Values estimated by a neural network for possibly hypothetical materials (not first-principles results)

crystal	symmetry	functional	electron-phonon resistivity at 300 K [uOhm cm]
BaScCuNi7Ge2	P3m1	ML-r2SCAN	21.9
NaCaMgPt3	P63/mmc	ML-r2SCAN	15.5
Pd8Ge	I4/mmm	ML-r2SCAN	14.6
Sr8PtBi5	P-6m2	ML-PBEsol	162
CuTe	P63/mmc	ML-PBEsol + spin-orbit coupling	28.3
YSi2	Cmmm	ML-r2SCAN	29.2
MnZrB4	Pc	ML-r2SCAN	41.6
Na2Mg2Ag15	R-3m	ML-r2SCAN	5.5